# Machine-learning estimates for real and hypothetical materials (not simulated directly)

Ba4Pt2Zn3 (C2/m) was studied in ML-DFT-r2SCAN, where its permittivity at 633 nm (ε2) equals 11.